Surrogate-model predictions

- V(110) on TaSi2(10−11) (C40 structure): ML-r²SCAN+rVV10 (remark: this method has passed no lab check, and failed one on pairs that react) work of separation 4.4 J/m²
- YH2(110) deposited on cubic TaN(100): ML-r²SCAN+rVV10 work of separation 1.91 J/m²
- Pm-3m ThRh3(111) on Fm-3m Fe3Al(100): ML-r²SCAN+rVV10 work of separation 3.82 J/m²
- Sr(001) on Mo2C(101) (ζ-Fe2N structure): ML-r²SCAN+rVV10 (remark: this method has passed no lab check, and failed one on pairs that react) work of separation 1.92 J/m²
- TaN(10-10) [P-6m2] deposited on ZrAl3(001): ML-r²SCAN+rVV10 work of separation 3.02 J/m²
- Pm-3m PdCu3(100) on Fm-3m LaMg3(110): ML-r²SCAN+rVV10 work of separation 2.98 J/m²
- AlB2-type YSi2(10-10) deposited on AgLaOS(001): ML-r²SCAN+rVV10 (remark: this method failed a lab check: work of separation) work of separation 1.83 J/m²
- LaSF(001) deposited on tetragonal HfO2(001): ML-r²SCAN+rVV10 work of separation 0.68 J/m²
- ScAl3(110) deposited on V(100): ML-r²SCAN+rVV10 work of separation 3.91 J/m²
- Re(10-10) deposited on RhSi(100): ML-r²SCAN+rVV10 work of separation 3.89 J/m²
- LiBr(100) deposited on MgAs4(100): ML-r²SCAN+rVV10 work of separation 0.22 J/m²
- SrGa4(103) deposited on TaNi3(001): ML-r²SCAN+rVV10 work of separation 2.93 J/m²